Predictions of a model fitted to DFT for known or invented materials (not first-principles results).

SrTe(100) contacted by PtSi(011) by ML-r2SCAN+rVV10 with HSE06 band edges (remark: this method failed a lab check) -> Φ_Bn 0.95 eV
rhombohedral Te3Pd12Se (space group R-3m), neutral Se vacancy defect, under selenium-rich conditions by ML-DFT-r2SCAN -> formation energy E_f 1.39 eV
orthorhombic CuGa2O3(OH) (space group Pmn21), Cu vacancy defect by ML-DD-RSH-CAM (remark: further charges may be stable) -> transition level ε(+/0) measured from the VBM 0.85 eV
ScRh3(100)/AgSbF6(100) stack by ML-r2SCAN+rVV10 (remark: this method failed a lab check) -> work of separation per unit area 2.19 J m-2
GaP0.375Sb0.625/Si0.875P0.125 on GaAs(001) by ML-HSE06+SOC (remark: this method failed a lab check) -> valence band discontinuity ΔE_v (positive if higher in the first layer) 0.80 eV
rhombohedral SrZr(BO3)2 (space group R-3) by ML-DFT-r2SCAN -> ε_s 11.7
ML WSSe (S side down) on a HfSiS electrode by ML-r2SCAN+rVV10 -> work of separation without relaxation 0.29 J m-2
Ti3Al(10-10)/Ag(110) stack by ML-r2SCAN+rVV10 (remark: this method failed a lab check) -> work of separation per unit area 2.92 J m-2
tetragonal ZnPt8 (space group I4/mmm), Pt–Zn exchange defect, charge: 0 by ML-DFT-r2SCAN -> energy cost of swapping two nearby atoms 0.28 eV
spinel magnesium indium sulfide, Co on the Mg site, Δμ at the growth limit of lowest defect ΔH_f by ML-r2SCAN with HSE06 band edges (remark: further charges may be stable) -> formation energy with the Fermi level at midgap 0.12 eV
a-Hf0.89Mg0.11O0.314N1.051 by ML-r2SCAN+rVV10 (remark: a learned potential made the glass) -> modulus of elasticity in tension 167 GPa
Cu(111) on Si-ended La2SiO5(010) (X1 oxyorthosilicate structure) by ML-r2SCAN+rVV10 with HSE06 band edges -> Φ_Bn 2.31 eV
hexagonal Si3N4(11-20)/InGaN2(010) [wurtzite (10-10)] stack by ML-r2SCAN+rVV10 (remark: this method failed a lab check) -> work of separation per unit area 2.45 J m-2
ML SnS on a TiTe2 electrode by ML-r2SCAN+rVV10 -> work of separation without relaxation 0.33 J m-2
amorphous Co75B18Si7 alloy by ML-DFT-r2SCAN (remark: a learned potential made the glass) -> formation energy relative to the pure elements -0.01 eV atom⁻¹
Y3ScSe6 (space group R-3), (11-26) surface by ML-r2SCAN+rVV10 -> ionization energy 5.58 eV
tetragonal Sr2Au3AsSi4 (space group P-4m2) by ML-DFT-r2SCAN -> bulk elastic modulus 88 GPa
PdRu2O6 (space group P321), neutral O vacancy, O-rich by ML-r2SCAN+U -> formation energy E_f 2.77 eV
monoclinic Ho2MgTcS6 (space group P21/c) by ML-DFT-HSE06 (remark: 4f levels left out) -> estimated band gap 1.88 eV
triclinic Co4B3Sb9Rh8 (space group P-1) by ML-DFT-PBEsol -> estimated band gap 0.00 eV
MgSc2S4(100)/hexagonal MoTe2(0001) interface by ML-r2SCAN+rVV10 with HSE06 band edges -> valence band discontinuity ΔE_v (positive if higher in the film) -1.83 eV
orthorhombic NdNiSi2 (space group Cmcm) by ML-DFT-r2SCAN -> G-modulus 76 GPa
amorphous 67.2In2O3–27.6HfO2–5.2Ga2O3 (mol%) by ML-DFT-r2SCAN (remark: a learned potential made the glass) -> static dielectric constant 16.8
Ir3La on amorphous HfO2 by ML-DFT-r2SCAN (remark: a learned potential made the glass; this method failed a lab check) -> effective work function (EWF) 3.74 eV